{"compound": "Ca2Ag3Sn4", "space_group": "Fmmm", "system": "(210) surface", "method": "ML-RPBE", "RPBE adsorption energy of OOH [eV]": 2.40}
{"compound": "rhombohedral AlZn₃Nb₂", "space_group": "No. 166", "system": "(011̄2) facet", "method": "ML-RPBE", "RPBE adsorption energy of OH [eV]": -1.30}
{"compound": "rhombohedral Al₃Se₈", "space_group": "No. 148", "system": "(112̄6) facet", "method": "ML-RPBE", "RPBE adsorption energy of OOH [eV]": 3.80}
{"compound": "orthorhombic Cu₅Pd₅Sr₂", "space_group": "No. 47", "system": "(015) facet", "method": "ML-RPBE", "DFT (RPBE) adsorption energy for O* [eV]": 0.09}
{"compound": "SrHgSO", "space_group": "P2/c", "system": "(001) surface", "method": "ML-RPBE", "RPBE adsorption energy of CH₃ [eV]": 1.48}
{"compound": "orthorhombic Ni₆GeB₂", "space_group": "No. 71", "system": "(110) facet", "method": "an ML model of the study of adsorption in HSE06+D4 (starting from r2SCAN's structures)", "CO adsorption energy (HSE06+D4) [eV]": -1.93}
{"compound": "hexagonal In₂(HPO₃)₃ (indium(III) phosphite)", "space_group": "No. 176", "system": "(0001) facet", "method": "ML-RPBE", "DFT (RPBE) adsorption energy for H* [eV]": 0.84}
{"compound": "tetragonal TiRh₂Si", "space_group": "No. 139", "system": "(001) facet", "method": "ML-DFT-r2SCAN", "ΔE_S* (r2SCAN) [eV]": -2.22}